ML-r²SCAN predicts that the (110) face of SnRhZrMg (space group #216) has a work function of 4.0 eV.
ML-r²SCAN gives Sn₂ZnLaBa₂ (space group #187) a shear modulus of 21 GPa.
ML-r²SCAN predicts that Ir at infinite dilution in δ-chromium has a heat of solution from its element of -0.2 eV.
ML-r2SCAN with HSE06 band edges gives O_N in BGa₇N₈ (space group #8) (remark: further charges may be stable) a transition level above valence band (+1/0) of 3.4 eV.
ML-HSE gives Pd on Be's site in Cu2BeSiTe2S2 (space group Fmm2) (remark: further charges may be stable) a transition level above valence band (0/-1) of 0.3 eV.
ML-r2SCAN with HSE06 band edges predicts that a TiCu₂Al/3C-SiC (110) Schottky contact (remark: this method failed a lab check) has an electron barrier of 0.5 eV.
ML-r²SCAN gives the (111) face of TaCuRb₂Te₄ (space group #111) an ionization potential of 4.3 eV.
ML-r²SCAN predicts that C₆H₇N₃O (space group #15) (remark: without LO-TO splitting) has a top optical phonon of 3271 cm⁻¹.
ML-r2SCAN+rVV10 gives Sb(0001) on Sr-ended SrHfO3(010) (orthorhombic perovskite structure) (remark: this method failed a lab check) a work of separation of 0.4 J/m².
ML-HSE gives glassy silicon yttrium aluminum oxynitride (Si₀.₅₃Y₀.₃₈Al₀.₀₉O₁.₅₁₃N₀.₁₆₈) (remark: a learned potential made the glass) a predicted gap with tail states of 5.0 eV.
ML-r²SCAN predicts that SrCl₆F₂ (space group #2) has an electronic permittivity of 3.2.
ML-r2SCAN+rVV10 with HSE06 band edges gives P on Si's site in Cu2HgSiTe3S (space group Cm) (in the growth that favours it most) (remark: further charges may be stable) a formation energy with Fermi level in mid gap of 1.5 eV.
ML-HSE06 with spin–orbit coupling gives a GaAs₀.₃₁₂₅P₀.₆₈₇₅/In₀.₁₈₇₅Ga₀.₈₁₂₅As heterostructure on GaAs(001) (remark: this method failed a lab check) an electron barrier from the first layer into the second of -0.4 eV.
ML-r2SCAN+rVV10 with HSE06 band edges predicts that a Cu₃Au (111) coating on LaGaO₃ (010) has an electron barrier of 3.1 eV.
ML-HSE predicts that Sb_Te in tellurium dioxide (space group #92) (remark: further charges may be stable) has a transition level above valence band (0/-1) of 1.1 eV.
ML-HSE06 with spin–orbit coupling gives a Ge/In₀.₁₂₅Al₀.₀₆₂₅Ga₀.₈₁₂₅As₀.₇₅P₀.₂₅ heterostructure on Ge(110) (remark: this method failed a lab check) a hole barrier from the first layer into the second of 0.7 eV.